At the ML-r2SCAN shifted to the HSE06 gap level, VLiNa<sub>3</sub>HO<sub>5</sub> (space group P3m1) shows a V-number of 27.6.